Estimates, from a fitted model

For each compound: ML-estimated E_g [electron-volts]; ML-estimated Debye temperature θ_D [K]
K3CeTeSeS: 2.20, 190
Mg1.8SiNi0.2O4: 5.82, 770
InV4Se8 (indium vanadium selenide): 0.18, 260
Cu0.78In0.29Ga0.71Se2 (copper indium gallium selenide) (I-42d, No. 122): 1.38, 240
Li0.05Na0.95TlO2: 2.46, 300
SnMg4Ba2Se2O6: 3.03, 370
Sr3Se4Bi2Te2: 0.72, 200
Ti0.96V0.04O2 (titanium vanadium oxide) (I4_1/amd, No. 141): 3.15, 620
Pr2As3 (praseodymium arsenide): 0.56, 270
La4Mn3Si7O26: 2.72, 490
LiSrNa3GeSe5: 2.38, 220
GaAs0.92N0.08: 1.16, 350
Sr2Ru3Si5O18: 1.66, 470
CaYSi4N7: 4.83, 750
Ba0.99Nd0.01Al4O7 (barium neodymium aluminum oxide): 6.23, 520
Dy4Se3S4 (C2/m, No. 12): 1.60, 240
Se0.56Te0.44: 1.07, 160
ZnNb2Tb5Na3O15: 3.90, 420
NaInS0.6Se1.4 (R-3m): 2.56, 250
Ti0.9Y0.1S3: 1.00, 320
Cr1.14Ga0.82Se3 (chromium gallium selenide) (R-3, No. 148): 0.97, 250
ZnS4Cu2Ge0.43Sn0.57 (I-4, No. 82): 1.70, 320
Bi2Ca3TeO9: 2.86, 370
Cu0.6Tl0.4S2 (copper thallium sulfide): 1.59, 240
B4C3: 2.59, 1300
ZrGe0.96Si0.04O4: 5.65, 620
CsK(PSe4)2: 2.29, 150
BiCuOS0.66Se0.34: 0.95, 270
CuBi0.95Al0.05Te2 (copper bismuth aluminum telluride): 0.37, 160
Dy2CaCl4O10: 4.88, 260
K6Ni2Hg9O10: 1.80, 170
Al0.06In0.94P (aluminum indium phosphide): 1.51, 310